{"compound": "I4/mmm NbPd3(112) on P-3m1 HfS2(0001)", "method": "ML-r2SCAN+rVV10", "remark": "this method failed a lab check", "work of separation [J/m²]": 1.19}
{"compound": "TiO2 (110) [P4_2/mnm]/antifluorite Mg2Si (111) interface", "method": "ML-r2SCAN+rVV10", "remark": "this method failed a lab check", "work of separation [J/m²]": 1.03}
{"compound": "olivine-type BeAl2O4 (100)/Heusler Co2FeGa (110) interface", "method": "ML-r2SCAN+rVV10", "remark": "this method failed a lab check", "work of separation [J/m²]": 1.89}
{"compound": "rhombohedral Ti5Al2C3 (0001)/ZnSiP2 (010) [Pna2_1] interface", "method": "ML-r2SCAN+rVV10", "remark": "this method failed a lab check", "work of separation [J/m²]": 3.30}
{"compound": "orthorhombic TiP2S6 (110)/monoclinic Y2SiO5 (20-1) interface", "method": "ML-r2SCAN+rVV10", "remark": "this method failed a lab check", "work of separation [J/m²]": 0.55}
{"compound": "orthorhombic Cu2GeTe3 (101)/cubic CaS (100) interface", "method": "ML-r2SCAN+rVV10", "remark": "this method failed a lab check", "work of separation [J/m²]": 0.48}
{"compound": "cubic BaZrO3 (100)/cubic AlAs (100) interface", "method": "ML-r2SCAN+rVV10", "remark": "this method failed a lab check", "work of separation [J/m²]": 1.69}
{"compound": "Pmc21 InGaN2(100) [wurtzite (11-20)] on F-43m CdTe(110)", "method": "ML-r2SCAN+rVV10", "remark": "this method failed a lab check", "work of separation [J/m²]": 0.77}
{"compound": "P63/m Nb3Te4(10-10) on F-43m GaAs(100)", "method": "ML-r2SCAN+rVV10", "remark": "this method failed a lab check", "work of separation [J/m²]": 1.07}
{"compound": "trigonal TiS2 (0001)/cubic AlP (110) interface", "method": "ML-r2SCAN+rVV10", "remark": "this method failed a lab check", "work of separation [J/m²]": 0.35}
{"compound": "Pm-3m HfRu(110) on F-43m BeTe(110)", "method": "ML-r2SCAN+rVV10", "remark": "this method failed a lab check", "work of separation [J/m²]": 2.00}
{"compound": "Fm-3m NiSi2(111) on I4/mmm MoSi2(110)", "method": "ML-r2SCAN+rVV10", "remark": "this method failed a lab check", "work of separation [J/m²]": 2.60}